Surrogate-model predictions

When P42/mmc PtS(101) on P21/c TaON(100) is calculated with estimated r2SCAN+rVV10, the work of separation is 0.8 J/m^2.

We ran estimated r2SCAN+rVV10 on tetragonal MgF2(100) with a tetragonal CaCrO4(100) overlayer and found that its work of separation is 0.3 J/m^2.

We ran estimated r2SCAN+rVV10 on hexagonal ZrTe(10-10) with a tetragonal NbAs(001) overlayer and found that its work of separation is 2.3 J/m^2.

When rhombohedral YI3(0001) with a cubic Li2Se(111) overlayer is calculated with estimated r2SCAN+rVV10, the work of separation is 0.2 J/m^2.

We ran estimated r2SCAN+rVV10 on cubic Ba2MgWO6(100) with a tetragonal ZnSb2O6(100) overlayer and found that its work of separation is 0.9 J/m^2.

We ran estimated r2SCAN+rVV10 on trigonal Se(10-10) with an orthorhombic Nb2B3(010) overlayer (remark: this method failed a lab check: work of separation) and found that its work of separation is 3.4 J/m^2.

When P4/mmm PdHg(101) on P63/mmc Ti2AlN(0001) is calculated with estimated r2SCAN+rVV10, the work of separation is 3.9 J/m^2.

When orthorhombic MgTe2O5(010) with an orthorhombic Co2Si(100) overlayer is calculated with estimated r2SCAN+rVV10 (remark: this method failed a lab check: work of separation), the work of separation is 1.4 J/m^2.

We ran estimated r2SCAN+rVV10 on orthorhombic Ca2Ge(100) with a cubic Ca3PN(100) overlayer and found that its work of separation is 1.4 J/m^2.

When rhombohedral As(0001) with a tetragonal Mn2Au(001) overlayer is calculated with estimated r2SCAN+rVV10, the work of separation is 2.2 J/m^2.

We ran estimated r2SCAN+rVV10 on I4/mmm Y2BiO2(001) on F-43m InAs(100) (remark: this method failed a lab check: work of separation) and found that its work of separation is 2.1 J/m^2.

When rhombohedral CaCO3(0001) with an orthorhombic YAlO3(110) overlayer is calculated with estimated r2SCAN+rVV10, the work of separation is 1.8 J/m^2.